Rough figures, taken from calculations and perturbed at random

Crystal	Space group	System	Method	Remark	Result
alpha-alumina	-	oxygen–oxygen defect pair (O_i–O_i)	approximate HSE	-	(0/2−) thermodynamic transition level below the conduction band edge 4.22 eV
h-boron nitride	P63/mmc	vacancy–carbon defect pair (V_B–C_N)	approximate HSE	C_N–v_B can rearrange into a lower defect; v_B can rearrange into a lower defect	binding energy of the complex (positive = bound) for C_N^0 + V_B^- → (C_N-V_B)^- 1.39 eV
HZO	Pc	vacancy–lanthanum defect pair (V_O–La_Hf), ordered alloy	approximate HSE	-	(0/−) thermodynamic transition level below the conduction band edge 1.14 eV
monoclinic HfO2	P21/c	In on Hf's site next to Sc on Hf's site	approximate HSE	-	(0/−) thermodynamic transition level above the valence band edge 0.09 eV
hexagonal La2O3	P-3m1	F on O's site next to interstitial O	approximate HSE	the host may rearrange around F_O–O_i(+1); F_O–O_i(-1) has rearranged away from the named sites	(+/−) thermodynamic transition level above the valence band edge 1.5 eV
monoclinic ZrO2	P21/c	Nb on Zr's site next to a vacancy of Zr	approximate HSE	the host may rearrange around Nb_Zr–v_Zr(+1); the host may rearrange around v_Zr(0); v_Zr can rearrange into a lower defect	binding energy of the complex (positive = bound) for Nb_Zr^+ + V_Zr^0 → (Nb_Zr-V_Zr)^+ 0.49 eV
4H-silicon carbide	P63mc	phosphorus–magnesium defect pair (P_C–Mg_Si)	approximate HSE	-	(+/0) thermodynamic transition level above the valence band edge 0.17 eV
molybdenite (molybdenum disulfide)	P63/mmc	vacancy–tantalum defect pair (V_Mo–Ta_Mo)	approximate HSE	Ta_Mo–v_Mo(-3) may not be converged	(2−/3−) thermodynamic transition level above the valence band edge 0.83 eV